Na2CdSnS4 (#5) by ML-r²SCAN + spin-orbit coupling → conduction-band spin splitting Δ_c 0.0 meV
Cu3Be2 (#127) by ML-r2SCAN meta-GGA → interband contribution to ε_2 at 1 eV 18.0